Estimates for ideal, clean interfaces

Formula; Method; Remark; Interfacial work of separation [J m⁻²]
tetragonal barium titanate (100) grown on zinc indium selenide (100); ML-r2SCAN+rVV10; -; 0.37
praseodymium dihydride (111) grown on calcium oxide (100); ML-r2SCAN+rVV10; this method failed a lab check: work of separation; 0.63
diiridium phosphide (111) grown on copper gallium diselenide (110); ML-r2SCAN+rVV10; this method failed a lab check: work of separation; 1.65
scandium nitride (100) grown on Cu2HgSiS4 (110); ML-r2SCAN+rVV10; -; 0.54
Bi2TeO6 (010) grown on silver pertechnetate (001); ML-r2SCAN+rVV10; -; 0.84
niobium-tin (111) grown on lead fluoride (111); ML-r2SCAN+rVV10; this method failed a lab check: work of separation; 1.62
ruthenium (10-11) grown on magnesium metavanadate (001); ML-r2SCAN+rVV10; this method failed a lab check: work of separation; 1.6
rubidium oxide (100) grown on silica (001) (P41212); ML-r2SCAN+rVV10; -; 3.72
TiGa3 (101) grown on bismuth ruthenate (111); ML-r2SCAN+rVV10; -; 3.04
P63/mmc NiSb(10-10) on Pm-3m TiRu(100); ML-r2SCAN+rVV10; -; 2.83
R-3m Bi(0001) on Pm-3m FeNi3(111); ML-r2SCAN+rVV10; -; 1.43
Pmc21 AlInN2(110) [wurtzite (10-10)] on P42/mnm SnO2(110); ML-r2SCAN+rVV10; -; 1.43
Nb3Al2C (110) grown on ScNi2 (100); ML-r2SCAN+rVV10; -; 4.11
Pd7Se2 (001) grown on LuMg (100); ML-r2SCAN+rVV10; -; 4.82
RbErS2 (0001) grown on silicon (111); ML-r2SCAN+rVV10; -; 0.42
lanthanum oxybromide (001) covered by Al3Sc (111); ML-r2SCAN+rVV10; this method failed a lab check: a work of adhesion's change between two substrates; 0.29
BaAg2 (121) grown on cobalt monosilicide (100); ML-r2SCAN+rVV10; -; 2.02
ditungsten carbide (111) covered by CuAu (101); ML-r2SCAN+rVV10; this method has passed no lab check, and failed one on pairs that react; 2.97
YCo5 (10-10) grown on TbMg (110); ML-r2SCAN+rVV10; -; 3.26
tantalum nitride (11-20) (P-62m) grown on silver bromide (100); ML-r2SCAN+rVV10; this method failed a lab check: work of separation; 0.57
I4mm BaSrTi2O6(110) [perovskite (100)] on I-42m Ag2ZnSnS4(001); ML-r2SCAN+rVV10; -; 0.81
P4/mmm BaNb4O6(001) on I41md NbAs(001); ML-r2SCAN+rVV10; -; 2.66
PtIn2 (110) grown on potassium magnesium hydride (110); ML-r2SCAN+rVV10; this method failed a lab check: work of separation; 0.99
I4/mcm RbN3(101) on R-3m KDyS2(10-11); ML-r2SCAN+rVV10; -; 0.52